ML estimates (not simulated directly):

Calculations on In3Ir2Mg in No. 191 with ML-r²SCAN yield a shear modulus G of 42.5 GPa.
Calculations on YPd2Zn3 in P6/mmm with ML-r²SCAN yield a shear modulus G of 46.1 GPa.
Calculations on Cs3Ge9(NH3)2 in P21/c with ML-r²SCAN yield a shear modulus G of 9.6 GPa.
With ML-r²SCAN, we obtain for Sc2SnO5 in Amm2 a shear modulus G of 66 GPa.
Calculations on Rh3Ti2Y in No. 123 with ML-r²SCAN yield a shear modulus G of 51 GPa.
With ML-r²SCAN, we obtain for Y2MnFe6Co10Rh in Imm2 a shear modulus G of 65 GPa.
With ML-r²SCAN, we obtain for ordered InP0.125As0.875 in No. 216 a shear modulus G of 29.9 GPa.
With ML-r²SCAN, we obtain for Al2Ge2Y in No. 164 a shear modulus G of 39.2 GPa.
Calculations on Ir3OsY2 in No. 166 with ML-r²SCAN yield a shear modulus G of 84 GPa.
With ML-r²SCAN+rVV10, we obtain for Cr6F26IrO6OsSb4 in No. 1 a shear modulus G of 27.0 GPa.
With ML-r²SCAN, we obtain for GaNb3 in No. 5 a shear modulus G of 52 GPa.
Calculations on Cr3Pd4Ru8Zn9 in No. 13 with ML-r²SCAN yield a shear modulus G of 73 GPa.
Calculations on Cd2Mn3Si3O16 in Cm with ML-r²SCAN+U yield a shear modulus G of 41.8 GPa.
Calculations on Co2PuSi2 in No. 12 with ML-r²SCAN yield a shear modulus G of 85 GPa.
With ML-PBEsol, we obtain for ErS2Sc in No. 166 a shear modulus G of 56 GPa.
With ML-r²SCAN+rVV10, we obtain for AgBSe2 in P-1 a shear modulus G of 8.3 GPa.